Estimated by a model fitted to DFT

Formula  Method  Remark  Work per unit area to separate the interface into two free surfaces [J/m²]
C2/m Ni3Sn4(100) on P-421c Pd4S(110)  estimated r²SCAN+rVV10  -  3.17
I4/mmm MoSi2(101)/P2_1/c Pt5Se4(001) interface  estimated r²SCAN+rVV10  -  1.79
I4/mmm MoSi2(001)/P2_13 PdGa(100) interface  estimated r²SCAN+rVV10  -  2.57
F-43m LiAlSi(110)/R-3m LiCoO2(10-14) interface  estimated r²SCAN+rVV10  -  1.88
P6_422 TaSi2(10-10)/Fm-3m Mg2Sn(110) interface  estimated r²SCAN+rVV10  this method failed a lab check: work of separation  1.86
Fm-3m VN(100)/Pm-3m TlBr(100) interface  estimated r²SCAN+rVV10  this method failed a lab check: work of separation  0.36
P6_3/mmc Cr2AlC(0001)/P3_121 GaPO4(0001) interface  estimated r²SCAN+rVV10  this method failed a lab check: work of separation  2.42
Pm-3m ThTe(110)/P2_1/c Sr2B2O5(001) interface  estimated r²SCAN+rVV10  this method failed a lab check: work of separation  1.33
Pm-3n Nb3Pt(100)/Fm-3m NdSb(100) interface  estimated r²SCAN+rVV10  -  2.29
P63/mmc Be(0001) on P21/c As2Se3(010)  estimated r²SCAN+rVV10  this method failed a lab check: work of separation  0.33
Fm-3m Rh2P(110)/Cmcm TiSi2(021) interface  estimated r²SCAN+rVV10  -  3.03
Fm-3m NdSe(100) on Pm-3m YAg(111)  estimated r²SCAN+rVV10  -  1.36
Cmce Bi2TeO6(010)/Fm-3m Mg2Si(111) interface  estimated r²SCAN+rVV10  -  1.84
Cmce CoGe2(111)/Fd-3m SrPd2(100) interface  estimated r²SCAN+rVV10  -  2.48
P4/nmm PaAs2(001)/Cmcm BaPd(010) interface  estimated r²SCAN+rVV10  -  0.97
P4/mbm V3B2(110)/Pnma BaCu2S2(001) interface  estimated r²SCAN+rVV10  this method failed a lab check: work of separation  3.93
P2_13 PdGa(110)/C2/c Ta2O5(111) interface  estimated r²SCAN+rVV10  this method failed a lab check: work of separation  0.89
R-3m PtCoO2(01-12)/P6_3/mmc BaAgSb(0001) interface  estimated r²SCAN+rVV10  this method failed a lab check: work of separation  0.84
Fm-3m TaN(100) on Fm-3m NaCl(110)  estimated r²SCAN+rVV10  this method failed a lab check: work of separation  0.47
P6_3/mmc PdTe(10-10)/Fm-3m SrF2(110) interface  estimated r²SCAN+rVV10  this method failed a lab check: work of separation  0.34
I4/m Ti5Se4(110) on Fm-3m CaSe(100)  estimated r²SCAN+rVV10  this method failed a lab check: work of separation  0.46
P-3m1 Ta2C(10-10)/Fm-3m GeTe(100) interface  estimated r²SCAN+rVV10  this method failed a lab check: work of separation  3.43
C2/m Pt3Si(11-1)/Pm-3m TaIr3(111) interface  estimated r²SCAN+rVV10  -  4.8
Cmcm Hf3AlN(001)/Fm-3m TaN(100) interface  estimated r²SCAN+rVV10  -  3.01